Surrogate-model predictions

{"compound": "alpha-Al2O3", "system": "complex formed by substitutional Fe on the Al site and substitutional S on the O site", "method": "estimated HSE", "remark": "shallow levels aren't counted", "E(2+/+) - E_VBM [eV]": 1.52}
{"compound": "zircon-type ZrSiO4", "system": "complex formed by substitutional C on the Si site and substitutional Ge on the Si site", "method": "ML-estimated HSE", "remark": "shallow levels aren't counted", "E(+/0) - E_VBM [eV]": 0.91}
{"compound": "4H-SiC", "space_group": "P63mc", "system": "Y on C's site next to interstitial vanadium (V, which isn't a vacancy)", "method": "ML-predicted HSE", "remark": "shallow levels aren't counted", "E(+/0) - E_VBM [eV]": 2.14}
{"compound": "cubic Y2O3", "space_group": "Ia-3", "system": "Na on Y's site next to Nb on Y's site", "method": "ML-estimated HSE", "remark": "shallow levels aren't counted", "E(0/-) - E_VBM [eV]": 4.05}
{"compound": "hexagonal La2O3", "system": "complex formed by an O monovacancy and a Cu interstitial", "method": "ML-HSE", "remark": "shallow levels aren't counted", "E(4+/3+) - E_VBM [eV]": 1.5}
{"compound": "h-BN", "space_group": "P63/mmc", "system": "complex formed by substitutional Cl on the N site and substitutional S on the N site", "method": "surrogate HSE", "remark": "shallow levels aren't counted", "E(+/0) - E_VBM [eV]": 4.51}
{"compound": "monoclinic HfO2", "space_group": "P21/c", "system": "F on O's site next to interstitial Mn", "method": "ML-predicted HSE", "remark": "shallow levels aren't counted", "E(5+/4+) - E_VBM [eV]": 1.27}
{"compound": "HfZrO4", "space_group": "Pc", "system": "Al on Zr's site next to B on Zr's site, an ordered alloy", "method": "surrogate HSE", "remark": "shallow levels aren't counted", "E(+/0) - E_VBM [eV]": 0.77}
{"compound": "zinc-blende SiGe", "system": "complex formed by substitutional O on the Si site and a Si monovacancy, chemically ordered alloy", "method": "ML-estimated HSE", "remark": "shallow levels aren't counted", "E(+/0) - E_VBM [eV]": 0.21}
{"compound": "Ge", "system": "complex formed by substitutional Se and a K interstitial", "method": "surrogate HSE", "remark": "shallow levels aren't counted", "E(3+/+) - E_VBM [eV]": 0.4}
{"compound": "GaN", "system": "complex formed by substitutional Cu on the Ga site and substitutional P on the N site", "method": "ML-HSE", "remark": "shallow levels aren't counted", "E(3+/2+) - E_VBM [eV]": 0.41}
{"compound": "cubic Sc2O3", "system": "complex formed by substitutional Cd on the Sc site and substitutional Li on the Sc site", "method": "estimated HSE", "remark": "shallow levels aren't counted", "E(2-/3-) - E_VBM [eV]": 1.71}
{"compound": "Si", "system": "complex formed by substitutional Pd and an O interstitial", "method": "ML-HSE", "remark": "shallow levels aren't counted", "E(0/-) - E_VBM [eV]": 0.94}
{"compound": "α-quartz SiO2", "system": "complex formed by substitutional Ag on the Si site and an O monovacancy", "method": "ML-HSE", "remark": "shallow levels aren't counted", "E(2-/3-) - E_VBM [eV]": 5.88}
{"compound": "β-Ga2O3", "space_group": "C2/m", "system": "Sn on Ga's site next to Ta on Ga's site", "method": "estimated HSE", "remark": "shallow levels aren't counted", "E(2+/+) - E_VBM [eV]": 3.46}
{"compound": "MgO", "system": "complex formed by substitutional Nb on the Mg site and a Mg monovacancy", "method": "estimated HSE", "remark": "shallow levels aren't counted", "E(0/-) - E_VBM [eV]": 4.55}